A fitted model's guesses:

Compound	Space group	Case	Theory	Remark	Result
(201)-oriented ZrMg2O4 surface	Pnma, No. 62	from the bulk band edges	ML-DFT-HSE06	-	ionization potential 7.61 eV
Zr2CrTi9	P4/mmm	-	ML-DFT-r2SCAN	-	estimated band gap 0.00 eV
Fm-3m BaS(100) on Fm-3m RbI(100)	-	-	ML-r2SCAN+rVV10 with HSE06 band edges	-	valence offset (film less substrate) 0.93 eV
MoB on GaN(0001)	-	-	ML-r2SCAN with HSE06 band edges	this method failed a lab check	electron barrier 1.32 eV
Al2Ti4O12	P-1, No. 2	Co at an interstitial site	an ML model of the study of a defect (r2SCAN+rVV10, against HSE06's band edges)	further charges may be stable	defect's formation energy in mid-gap, under the growth that favours it 1.02 eV
columbite-type zinc metavanadate	-	H at an interstitial site	ML-DD-RSH-CAM	further charges may be stable	transition level above valence band (+1/0) 2.23 eV
BiInxLu1−xO3 (x = 0.75)/KTaO3 heterojunction on a (001) NaTa0.5Nb0.5O3 substrate	-	-	an ML model of a dielectric-dependent hybrid + spin-orbit coupling	this method failed a lab check	hole barrier from the first layer into the second 1.17 eV
ReSrH9	Cmcm, No. 63	-	ML-DFT-r2SCAN	-	static dielectric constant 10.1
Nb15Ti	Cmmm, No. 65	neutral vacant Ti site, Ti-rich	ML-DFT-r2SCAN	-	formation energy 2.59 eV
Co6Cr2Mn3Sb	P-42m, No. 111	-	ML-DFT-r2SCAN	-	estimated band gap 0.00 eV
CaKSF	Pnma, No. 62	-	ML-DFT-HSE06	-	electronic permittivity 3.03
AlGaIn2As4	R3m, No. 160	temp. 300 K	ML-r2SCAN+rVV10	-	isotopically pure lattice thermal conductivity 16.2 W/(m K)
(100)-oriented Gd5Na surface	Pmma, No. 51	-	ML-DFT-r2SCAN	-	adsorption energy of H by r2SCAN -0.97 eV
NaTaO3/Ba0.5Sr0.5Zr0.25Sn0.75O3 heterojunction on a (001) Ba0.5Sr0.5TiO3 substrate	-	-	an ML model of a dielectric-dependent hybrid + spin-orbit coupling	this method failed a lab check	electron barrier from the first layer into the second 0.83 eV
Pd3Co3Si4	Im-3m, No. 229	-	ML-DFT-r2SCAN	-	plasma frequency 3.03 eV
Al19.1Mg14.9Si4.6Ti2.9O58.5 glass	-	-	ML-DFT-r2SCAN	a learned potential made the glass	formation energy -3.03 eV/atom